Ba5Ta4O15 (P-3c1, trigonal); ML-r2SCAN; integrated intensity of the strongest infrared absorption band: 6162 km/mol
KRbWBr6 (P-1, triclinic); ML-r2SCAN+U+rVV10 shifted to the HSE06 gap; photon energy hν at the 10 per micron onset of direct absorption: 2.4 eV
Zn2Sn3S (Imm2); ML-r2SCAN+rVV10; ω_p,max: 3.3 eV
AuSn2Se4 (Cc, monoclinic); ML-r2SCAN+rVV10; density of states at the Fermi energy including spin-orbit interaction: 0.26 per eV per atom